{"compound": "SnSb2O7", "space_group": "Cmmm", "method": "ML-r²SCAN + spin-orbit coupling", "valence-band spin splitting Δv [meV]": 0.00}
{"compound": "C2Ta2O8(SO4)", "space_group": "Cc", "method": "ML-r²SCAN + spin-orbit coupling", "valence-band spin splitting Δv [meV]": 0.11}